formula & symmetry & case & functional & remark & result \\
\hline
GeNi$_5$O$_8$ & R$\bar{3}$m, No. 166 & - & ML-r2SCAN meta-GGA & - & bulk modulus 190 GPa \\
Ca$_3$S$_2$Se & P$\bar{3}$m1, No. 164 & Cl$_{S}$ center & ML-r²SCAN with HSE06 band edges & further charges may be stable & transition level above valence band (+1/0) 3.1 eV \\